ML-r²SCAN+rVV10 predicts that CsKAs8Cl2O12 in P21/c, no. 14 has a predicted minimum direct energy gap of 3.79 eV.